Learned estimates of DFT results for real and hypothetical materials

[ML-r2SCAN with HSE06 band edges] SiGe(110) covered by NbB2 (remark: this method failed a lab check): electron injection barrier = 0.63 eV
[ML-r2SCAN with HSE06 band edges] Ge(001) covered by NbSn2 (remark: this method failed a lab check): electron injection barrier = 0.64 eV